Output of a DFT surrogate for known or invented materials (not calculations):

Task: estimate the ML-DD-r2SCANH with spin-orbit coupling result for ordered In₀.₅Ga₀.₅ScO₃ (No. 5).
Answer: E_g^dir − E_g (DD-r2SCANH) 0.074 eV

Q: What does ML-DD-r2SCANH with spin-orbit coupling give for SnScNaSe₄ (No. 82)?
A: The E_g^dir − E_g (DD-r2SCANH) is 0.127 eV.

Task: estimate the ML-DD-r2SCANH with spin-orbit coupling result for Ba3Ga3Bi3Te8Se4 (P-3).
Answer: E_g^dir − E_g (DD-r2SCANH) 0.075 eV

Task: estimate the ML-DD-r2SCANH with spin-orbit coupling result for uranium(VI) oxide (No. 183).
Answer: E_g^dir − E_g (DD-r2SCANH) 0.051 eV

Q: What does ML-DD-r2SCANH with spin-orbit coupling give for V₄Sr₅O₁₅ (No. 164)?
A: The E_g^dir − E_g (DD-r2SCANH) is 0.021 eV.

Task: estimate the ML-DD-r2SCANH with spin-orbit coupling result for Nb₃ScBa₂O₁₁ (No. 5).
Answer: E_g^dir − E_g (DD-r2SCANH) 0.108 eV

Task: estimate the ML-DD-r2SCANH with spin-orbit coupling result for SnCr₂Na₂Se₆ (No. 12).
Answer: E_g^dir − E_g (DD-r2SCANH) 0.252 eV

Task: estimate the ML-DD-r2SCANH with spin-orbit coupling result for TbTlP₂Se₆ (No. 4) (remark: 4f levels left out).
Answer: E_g^dir − E_g (DD-r2SCANH) 0.131 eV